Calculated results with some random noise added

Formula	System	Method	Fixed-charge binding energy for O_N(+1) + N_i(-1) → O_N–N_i(0) [eV]
wurtzite GaN	O on N's site next to interstitial N	approximate HSE06	1.47